At the ML-r2SCAN and r2SCAN+rVV10 level, rhombohedral Bi2 S2 Te1 in R3m shows an optical permittivity ε_opt of 15. At the ML-r²SCAN level, the (110) surface of cubic Ni1 Ti2 in Fd-3m shows a meta-GGA (r2SCAN) adsorption energy for *H of -1.3 eV. At the ML-r²SCAN level, the (10-10) surface of trigonal H20 K2 Na3 Sr3 Y3 in P3 shows an ionization potential (IP) of 4.4 eV. According to ML-r2SCAN with HSE06 band edges, Ga vacancy in Y3GaO6 in P-1 (remark: further charges may be stable) has a (-1/0) level relative to the valence band maximum of 1.6 eV. At the ML-r2SCAN+rVV10 level, the Y–P exchange defect in rhombohedral P1 Y2 in R-3m (charge: 0) shows an E_f (close antisite pair) of 5.7 eV. At the ML-r²SCAN level, trigonal Bi1 Ge1 O6 Ta1 in P-31c shows an optical permittivity ε_opt of 5.1. According to ML-r2SCAN with HSE06 band edges, the point defect N_O in orthorhombic Ga2 O4 Zn1 in Imma (remark: further charges may be stable) has a (-1/0) level relative to the valence band maximum of 1.7 eV. According to ML-r²SCAN, orthorhombic O9 Sc4 Sr3 in Amm2 has a modulus of rigidity (G) of 71 GPa. At the ML-r²SCAN level, a dilute Ir solute in Pd in Fm-3m shows an enthalpy of solution from the pure element of 0.5 eV. According to ML-HSE, the point defect Si_Al in orthorhombic Al6 O14 Zn5 in Cmc21 (remark: further charges may be stable) has a (0/+1) level relative to the valence band maximum of 4.7 eV. According to ML-r2SCAN+rVV10, tetragonal I1 Sb1 Sr4 Te2 in I4/mmm has a hole effective mass mp* of 0.6 mₑ. According to ML-HSE, triclinic Ba1 Bi1 La1 Ni1 O6 in P1 has an optical permittivity ε_opt of 5.0. According to ML-r²SCAN, tetragonal ordered CaAu2Ge1.5Si0.5 in P-4m2 has an ωp of 5.2 eV. At the ML-r²SCAN level, orthorhombic Cs1 Cu1 F6 Rh1 in Imma shows a predicted band gap of 0.6 eV. According to ML-PBEsol+U, on the structure from r2SCAN+U, Cu6Tc5O16 in C2 has an optical permittivity ε_opt of 11. According to ML-r2SCAN with HSE06 band edges, a platinum monogermanide contact to germanium(111) (remark: this method failed a lab check) has a Schottky barrier to the conduction band of 0.7 eV.